Formula; Space group; Theory; Vibrational Helmholtz free energy at 600 K [meV per atom]
Sc2OSe2; C2/m, no. 12; ML-DFT (r2SCAN); -116
GdIrO4; P-1, no. 2; ML-DFT (r2SCAN); -55
Zn3Ge2; Pnma, no. 62; ML-DFT (r2SCAN); -191
InGe; Cmcm, no. 63; ML-DFT (r2SCAN); -228
HfMg5Sn2Ir3; I4/mmm, no. 139; ML-DFT (r2SCAN); -158
BaNi2(PO4)2; R-3; ML-r²SCAN+U; -17
NiS; P6_3/mmc, no. 194; ML-DFT (r2SCAN); -113
MgPdN; P4/nmm; ML-DFT (r2SCAN); -78